Machine-learning estimates, not calculations

We ran ML-predicted r2SCAN+rVV10 on Pm3̄n Nb₃Au(100) on Pm3̄m Sr₃SnO(110) and found that its W_sep is 1.5 J m-2.
We ran ML-predicted r2SCAN+rVV10 on Pm3̄m Rb₃AuO(110) on I4₁/a CaWO₄(001) and found that its W_sep is 0.36 J m-2.
When the interface between Cr(110) and Bi₂O₃(1̄01) (bismite type) is calculated with ML-predicted r2SCAN+rVV10 (remark: this method failed a lab check: a work of adhesion's change between two substrates), the W_sep is 2.09 J m-2.
When P4/mcc TaTe₄(100) on Pmmn TaNi₃(010) is calculated with ML-predicted r2SCAN+rVV10, the W_sep is 2.34 J m-2.
We ran ML-predicted r2SCAN+rVV10 on P2₁/c Co₂Al₉(101) on P3̄m1 Ta₂C(0001) and found that its W_sep is 4.5 J m-2.
When I4₁/amd ScVO₄(100) on P3̄m1 La₂O₃(0001) is calculated with ML-predicted r2SCAN+rVV10, the W_sep is 0.92 J m-2.
When Fd3̄m LaRu₂(111) on Fm3̄m ZrB₁₂(111) is calculated with ML-predicted r2SCAN+rVV10, the W_sep is 4.85 J m-2.
We ran ML-predicted r2SCAN+rVV10 on P63/mmc Ru(10-11) on I41/a CaMoO4(001) (remark: this method failed a lab check: work of separation) and found that its W_sep is 1.51 J m-2.